Estimates from a network trained on simulations for materials that may not exist (not calculations):

compound & space group & functional & estimated electronic band gap [eV] \\
\hline
orthorhombic P2N2 & #57 & ML-evGW0 & 3.7 \\